Machine-learning estimates, not calculations

the SrMg2N2(0001) (P-3m1)/K3Sb(10-10) (P6_3/mmc) interface was studied in estimated r2SCAN+rVV10, where its separation work equals 0.37 J/m^2.
Pnma Pd3B(001) on P3121 Te(10-10) was studied in estimated r2SCAN+rVV10 (remark: this method failed a lab check: work of separation), where its separation work equals 1.44 J/m^2.
Fm-3m Pd(100) on Pm-3m BaSnO3(100) was studied in estimated r2SCAN+rVV10 (remark: this method failed a lab check: work of separation), where its separation work equals 1.8 J/m^2.
the Nb2Se(001) (C2/m)/Sr4As2O(001) (I4/mmm) interface was studied in estimated r2SCAN+rVV10 (remark: this method failed a lab check: work of separation), where its separation work equals 0.76 J/m^2.
the Pt(111) (Fm-3m)/AgAlS2(103) (I-42d) interface was studied in estimated r2SCAN+rVV10 (remark: this method failed a lab check: work of separation), where its separation work equals 2.15 J/m^2.
Within estimated r2SCAN+rVV10, Zr(0001) in contact with CaO(110) (remark: this method failed a lab check: a work of adhesion's change between two substrates) is found to have an ideal work of separation (W_sep) of 2.18 J/m^2.
the GeSb2Te4(0001) (R-3m)/TlCl(110) (Pm-3m) interface was studied in estimated r2SCAN+rVV10, where its separation work equals 0.3 J/m^2.
Within estimated r2SCAN+rVV10, the Nb3Si(100) (P4_2/n)/CdP2(010) (Pna2_1) interface (remark: this method failed a lab check: work of separation) is found to have a separation work of 2.8 J/m^2.
the Mo(100) (Im-3m)/Co2Al9(101) (P2_1/c) interface was studied in estimated r2SCAN+rVV10, where its separation work equals 4.47 J/m^2.
the Mo3B2(100) (P4/mbm)/ScAl3(110) (Pm-3m) interface was studied in estimated r2SCAN+rVV10, where its separation work equals 3.99 J/m^2.
TiAl(101) in contact with NaCl(110) was studied in estimated r2SCAN+rVV10 (remark: this method failed a lab check: a work of adhesion's change between two substrates), where its ideal work of separation (W_sep) equals 0.58 J/m^2.
P-6m2 TaN(10-10) on Cmce CoGe2(110) was studied in estimated r2SCAN+rVV10, where its separation work equals 1.95 J/m^2.
Within estimated r2SCAN+rVV10, the GeO2(110) (P4_2/mnm)/Ag2GeO3(010) (P2_12_12_1) interface is found to have a separation work of 1.28 J/m^2.
Within estimated r2SCAN+rVV10, the NaMgAs(001) (P4/nmm)/CaGa2As2(11-20) (R-3m) interface is found to have a separation work of 0.51 J/m^2.
the PtSi(011) (Pnma)/CuI(10-10) (P6_3mc) interface was studied in estimated r2SCAN+rVV10 (remark: this method failed a lab check: work of separation), where its separation work equals 0.84 J/m^2.
Within estimated r2SCAN+rVV10, the LaZn(110) (Pm-3m)/PtSn(10-11) (P6_3/mmc) interface is found to have a separation work of 2.87 J/m^2.